Properties predicted by machine learning for real and hypothetical materials:

crystal  functional  remark  work of separation [J/m²]
Ru(0001) on Si2N2O(110) (sinoite structure)  ML-r2SCAN+rVV10  this method failed a lab check  2.2
Ce (001) coating on Ni₂Si (210)  ML-r2SCAN+rVV10  this method failed a lab check  3.4
Ag (111) coating on NaTaO₃ (001)  ML-r2SCAN+rVV10  this method failed a lab check  0.6
AgMg (110) coating on TiO2-ended BaTiO₃ (001)  ML-r2SCAN+rVV10  this method failed a lab check  1.5
Cu(111) on TaB(101) (CrB structure)  ML-r2SCAN+rVV10  this method failed a lab check  3.6
Co (0001) coating on Ti-ended Ti₂AlC (0001)  ML-r2SCAN+rVV10  this method failed a lab check  5.1
Ir (001) coating on C-ended Ti₃AlC (111)  ML-r2SCAN+rVV10  this method failed a lab check  5.9
Sn (100) coating on Ta₂O₅ (111)  ML-r2SCAN+rVV10  this method failed a lab check  0.4
Ni (111) coating on AlF₃ (011̄2)  ML-r2SCAN+rVV10  this method failed a lab check  0.4
Pb (001) coating on graphite-type C (0001)  ML-r2SCAN+rVV10  this method failed a lab check  0.3
Au (111) coating on Mg-ended KMgF₃ (001)  ML-r2SCAN+rVV10  this method failed a lab check  0.5
In(101) on Si2N2O(010) (sinoite structure)  ML-r2SCAN+rVV10  this method failed a lab check  1.2
CuZn (110) coating on Zr-ended SrZrO₃ (010)  ML-r2SCAN+rVV10  this method failed a lab check  1.0
Ce (001) coating on Li₂O (111)  ML-r2SCAN+rVV10  this method failed a lab check  0.6
Hf(0001) on LaAlO3(10−10) (rhombohedral perovskite structure)  ML-r2SCAN+rVV10  this method failed a lab check  2.0
Os (0001) coating on V₂C (111)  ML-r2SCAN+rVV10  this method failed a lab check  4.5